Surrogate-model predictions

Q: What does ML-estimated r2SCAN give for interstitially diffusing Hf with charge +4 in LaAlO3 (rhombohedral)?
A: The kinetic barrier to long-range diffusion is 2.82 eV.

Q: What does surrogate HSE06 give for a single Sb vacancy and a single Ti atom replacing Ga side by side in zinc-blende GaSb (remark: shallow levels aren't counted)?
A: The +2/0 charge-state transition energy above the VBM is 0.12 eV.

Q: What does ML-estimated r2SCAN give for Au interstitial with charge +2 in ZrO2 in P21/c (monoclinic)?
A: The kinetic barrier to long-range diffusion is 3.06 eV.

Task: estimate the surrogate HSE06 result for the first-neighbour pair formed by Ti at a site normally held by W and As at a site normally held by S in bulk 2H-WS2.
Answer: complex binding energy for total charge -2 -0.44 eV